ML-r2SCAN predicts that Se1 Sn1 Zr1 [F-43m, #216] has a r2SCAN high-frequency relative permittivity of 21.5.
ML-r2SCAN+rVV10 gives a-P–Te–Se (13 at.% P, 27 at.% Te and 60 at.% Se) (remark: a learned potential made the glass) an elastic modulus of 15.5 GPa.
ML-r2SCAN+rVV10 with HSE06 band edges predicts that iodine substituting for selenium in cadmium(II) selenide [F-43m, #216] (remark: further charges may be stable) has an ε(+/0) − E<sub>v</sub> of 1.49 eV.
ML-r2SCAN+U+rVV10 predicts that CoSb2Xe4F20 [I-4] has an estimated band-gap energy of 2.50 eV.
ML-HSE06 gives ZnAlF<sub>5</sub>·2H<sub>2</sub>O [Imma, #74] a high-frequency relative permittivity of 2.03.
ML-r2SCAN+rVV10 predicts that bixbyite-structured Sc<sub>2</sub>O<sub>3</sub>(110) with a Pd(111) overlayer (remark: this method failed a lab check) has a work of separation of 1.36 J/m^2.
ML-r2SCAN+rVV10 gives bilayer TaCoTe4 (remark: this method failed a lab check) a work of separation of 0.357 J/m^2.
ML-r2SCAN+rVV10 with HSE06 band edges predicts that Fm-3m Rb2O(111) on R-3m BaSiF6(10-10) has a barrier height for holes going from Rb<sub>2</sub>O to BaSiF<sub>6</sub> of 6.88 eV.